Machine-learning estimates for possibly hypothetical materials

With ML-r²SCAN, we obtain for orthorhombic LiNiF6 (#22) an effective electron mass in the c direction of 7.6 m0.
With ML-r²SCAN, we obtain for trigonal Pb10(O2)(VO4)6 (#147) an effective electron mass in the c direction of 6.2 m0.
With ML-r2SCAN+rVV10, we obtain for Al4As2Se3 (P21) an effective electron mass in the c direction of 0.49 m0.
Calculations on triclinic K2Au3S2I (#1) with ML-r2SCAN+rVV10 yield an effective electron mass in the c direction of 0.53 m0.